Task: estimate the ML-r²SCAN result for Pb2Cu3Al3Se5S3 (I212121).
Answer: high-frequency relative permittivity 8.5